Machine-learning estimates, not calculations

{"formula": "YB₄(100) on a Ti₉Se₂(010) substrate", "xc": "ML-r2SCAN+rVV10", "work of separation [J/m2]": 2.05}
{"formula": "HfW₂(110) on a Sb₂S₃(100) substrate", "xc": "ML-r2SCAN+rVV10", "remark": "this method failed a lab check: work of separation", "work of separation [J/m2]": 3.57}